Surrogate-model predictions

ML-predicted r2SCAN+rVV10 run on Pt(001) on Zr-ended ZrB2(0001) (aluminium diboride structure) (remark: this method has passed no lab check, and failed one on pairs that react) finished: interface separation energy = 6.6 J/m²
ML-predicted r2SCAN+rVV10 run on Ti-ended Ti₂AlC (0001) covered by Cu₃Au (111) (remark: this method has passed no lab check, and failed one on pairs that react) finished: interface separation energy = 4.1 J/m²
ML-predicted r2SCAN+rVV10 run on W₂C (111) covered by Pt (001) (remark: this method has passed no lab check, and failed one on pairs that react) finished: interface separation energy = 4.5 J/m²
ML-predicted r2SCAN+rVV10 run on Si-ended Ti₃SiC₂ (0001) covered by Ir (111) (remark: this method has passed no lab check, and failed one on pairs that react) finished: interface separation energy = 4.9 J/m²